{"compound": "amorphous La24Sc16O60", "method": "ML-r²SCAN with HSE06's shift", "remark": "a learned potential made the glass; this method failed a lab check", "predicted band gap energy by the Tauc method [eV]": 5.13}
{"compound": "hexagonal barium zinc germanide BaZnGe", "space_group": "P-6m2", "method": "ML-HSE06", "predicted energy band gap [eV]": 0.00}
{"compound": "MgCaTa4O12", "space_group": "Cmmm", "system": "(010) surface", "method": "ML-r2SCAN", "ionization energy [eV]": 7.33}
{"compound": "Nb3Sn on Ge(001)", "method": "ML-r²SCAN with HSE06 band edges", "remark": "this method failed a lab check", "n-type Schottky barrier height [eV]": 0.52}
{"compound": "RuAl (110) on top of matlockite-structured LaOBr (001)", "method": "ML-r²SCAN+rVV10 with HSE06 band edges", "n-type Schottky barrier height [eV]": 1.47}
{"compound": "MgGe3N4", "space_group": "P212121", "method": "ML-r2SCAN", "total (electronic + ionic) dielectric constant": 9.7}
{"compound": "monoclinic BeAc4P6CN16", "space_group": "C2/m", "method": "ML-r2SCAN", "r2SCAN-calculated ε_inf": 4.79}
{"compound": "Ca5S4Se", "space_group": "P3m1", "method": "ML-DD-r²SCANH with spin-orbit coupling", "predicted energy band gap [eV]": 4.05}
{"compound": "In0.9375Ga0.0625As/AlAs0.25Sb0.75 on In0.75Al0.25As(110)", "method": "ML-HSE06 + spin-orbit coupling", "remark": "this method failed a lab check", "ΔEv (In0.9375Ga0.0625As relative to AlAs0.25Sb0.75) [eV]": -0.08}
{"compound": "rhombohedral intermetallic Fe6Ru7Ga", "space_group": "R-3", "method": "ML-r2SCAN", "predicted energy band gap [eV]": 0.00}
{"compound": "hexagonal LiGdHGeB3O8", "space_group": "P6mm", "method": "ML-HSE06", "predicted energy band gap [eV]": 6.20}
{"compound": "CuInSeS", "space_group": "Cc", "system": "F on Se's site", "method": "ML-r²SCAN with HSE06 band edges", "remark": "further charges may be stable", "(+1/0) thermodynamic transition level above the valence band edge [eV]": 0.98}
{"compound": "monoclinic strontium bismuth molybdenum oxide Sr2BiMoO6", "space_group": "P21/c", "method": "ML-HSE06", "high-frequency relative permittivity": 5.61}
{"compound": "amorphous Al74Y16Sc6Si4 oxide", "method": "ML-HSE06", "remark": "a learned potential made the glass", "predicted band gap (tail states included) [eV]": 5.32}
{"compound": "triclinic lanthanum titanium oxide La2Ti3O9", "space_group": "P-1", "method": "ML-r2SCAN", "total (electronic + ionic) dielectric constant": 33.9}
{"compound": "tetragonal Pd2Ge5Ag", "space_group": "I4/mmm", "method": "ML-r2SCAN", "predicted energy band gap [eV]": 0.00}
{"compound": "I-43d Bi4Ge3O12(110) on P63/mmc Ta2AlC(0001)", "method": "ML-r²SCAN+rVV10", "remark": "this method failed a lab check", "work of separation (WoS) [J m⁻²]": 3.65}
{"compound": "W (110) on top of wolframite-structured MgWO4 (010)", "method": "ML-r²SCAN+rVV10", "remark": "this method failed a lab check", "interfacial cleavage energy [J m⁻²]": 1.21}
{"compound": "amorphous Si45Y33Sc22 oxynitride with 23% N", "method": "ML-r2SCAN", "remark": "a learned potential made the glass", "predicted band gap (tail states included) [eV]": 3.48}
{"compound": "monoclinic In3AsP2", "space_group": "Cc", "system": "P-site Ge", "method": "ML-r²SCAN+rVV10 with HSE06 band edges", "remark": "further charges may be stable", "(0/−1) thermodynamic transition level above the valence band edge [eV]": 0.08}
{"compound": "Zn2TeSe", "space_group": "I-42d", "system": "Sn on Se's site", "method": "an ML model of the study of a defect (r²SCAN, against HSE06's band edges)", "remark": "further charges may be stable", "E_f(defect) at EF = (EV + EC)/2 for the most favorable chemical potentials [eV]": 1.95}
{"compound": "K2Pb2Te3", "space_group": "R-3m", "method": "ML-r²SCAN+rVV10", "total (electronic + ionic) dielectric constant": 46.8}
{"compound": "NiTi5Nb18O36", "space_group": "P3", "system": "C on O's site", "method": "ML-HSE06", "remark": "further charges may be stable", "(0/−1) thermodynamic transition level above the valence band edge [eV]": 0.46}
{"compound": "PtP2S6", "space_group": "R3", "method": "ML-r²SCAN+rVV10", "shear elastic modulus [GPa]": 19.2}